Values estimated by a neural network for materials that may not exist (not first-principles results):

According to ML-r²SCAN, cubic Al4 As1 P3 (P-43m, #215) has an average linear thermal expansion coefficient at 300 K of 4 10⁻⁶/K.
At the ML-r²SCAN level, Ni3Ga (Pm-3m) shows an average linear thermal expansion coefficient at 300 K of 12 10⁻⁶/K.
According to ML-r²SCAN, quasi-harmonic to first order, hexagonal beryllium sulphide (P63mc, #186) has a direction-averaged linear expansion coefficient αL(300 K) computed with the r2SCAN functional of 7 10⁻⁶/K.
At the ML-r²SCAN, quasi-harmonic to first order level, Mg3FeGe8 (P6222) shows a direction-averaged linear expansion coefficient αL(300 K) computed with the r2SCAN functional of 17 10⁻⁶/K.
According to ML-r²SCAN, quasi-harmonic to first order, NiSi (P213) has a direction-averaged linear expansion coefficient αL(300 K) computed with the r2SCAN functional of 14 10⁻⁶/K.
According to ML-r²SCAN, InCu4Sb3Te3O2 (R-3m) has an average linear thermal expansion coefficient at 300 K of 18 10⁻⁶/K.
At the ML-r²SCAN level, tetragonal Ge2 Hf3 (P4/mbm, #127) shows an average linear thermal expansion coefficient at 300 K of 8 10⁻⁶/K.
At the ML-r²SCAN level, triclinic C9H4ClErN2O8 (P-1, #2) shows an average linear thermal expansion coefficient at 300 K of 14 10⁻⁶/K.
At the ML-r²SCAN level, monoclinic Ac1 O4 V1 (P21/c, #14) shows an average linear thermal expansion coefficient at 300 K of 8 10⁻⁶/K.
According to ML-r²SCAN, quasi-harmonic to first order, cubic Al8 Hf1 Ir16 Sc7 (Fm-3m, #225) has a direction-averaged linear expansion coefficient αL(300 K) computed with the r2SCAN functional of 7 10⁻⁶/K.
According to ML-r²SCAN, quasi-harmonic to first order, hexagonal Ga1 N1 Ti2 (P63/mmc, #194) has a direction-averaged linear expansion coefficient αL(300 K) computed with the r2SCAN functional of 8 10⁻⁶/K.
According to ML-r²SCAN, hexagonal Ir7 Zn1 (P-6m2, #187) has an average linear thermal expansion coefficient at 300 K of 7 10⁻⁶/K.
At the ML-r²SCAN+rVV10, quasi-harmonic to first order level, RbN3 (I4/mcm) shows a direction-averaged linear expansion coefficient αL(300 K) computed with the r2SCAN functional of 39 10⁻⁶/K.
At the ML-r²SCAN, quasi-harmonic to first order level, YFe4P2 (P42/mnm) shows a direction-averaged linear expansion coefficient αL(300 K) computed with the r2SCAN functional of 12 10⁻⁶/K.
At the ML-r²SCAN level, tetragonal zinc dichloride (P42/mnm, #136) shows an average linear thermal expansion coefficient at 300 K of 21 10⁻⁶/K.
At the ML-r²SCAN+rVV10 level, monoclinic Ba1 Ga1 Sb3 (Cc, #9) shows an average linear thermal expansion coefficient at 300 K of 13 10⁻⁶/K.
At the ML-r²SCAN level, orthorhombic Co2 Ge3 Ni1 (P212121, #19) shows an average linear thermal expansion coefficient at 300 K of 13 10⁻⁶/K.
At the ML-r²SCAN, quasi-harmonic to first order level, trigonal N1 O7 Ta2 (P3, #143) shows a direction-averaged linear expansion coefficient αL(300 K) computed with the r2SCAN functional of 6 10⁻⁶/K.
At the ML-r²SCAN, quasi-harmonic to first order level, Sc6Fe16Co5ReAu7 (Amm2) shows a direction-averaged linear expansion coefficient αL(300 K) computed with the r2SCAN functional of 11 10⁻⁶/K.
According to ML-r²SCAN, quasi-harmonic to first order, orthorhombic B1 Ca1 Ga1 O4 (Pnma, #62) has a direction-averaged linear expansion coefficient αL(300 K) computed with the r2SCAN functional of 7 10⁻⁶/K.
At the ML-r²SCAN, quasi-harmonic to first order level, monoclinic Au1 Y1 Zr1 (P21/m, #11) shows a direction-averaged linear expansion coefficient αL(300 K) computed with the r2SCAN functional of 10 10⁻⁶/K.
According to ML-r²SCAN, tetragonal B2 Ga2 O7 Sr1 (I-4m2, #119) has an average linear thermal expansion coefficient at 300 K of 4 10⁻⁶/K.
According to ML-r²SCAN, quasi-harmonic to first order, tetragonal Fe6 Rh1 Zr1 (P4/mmm, #123) has a direction-averaged linear expansion coefficient αL(300 K) computed with the r2SCAN functional of 10 10⁻⁶/K.
According to ML-r²SCAN, monoclinic Cr5 Li1 S8 (Cm, #8) has an average linear thermal expansion coefficient at 300 K of 10 10⁻⁶/K.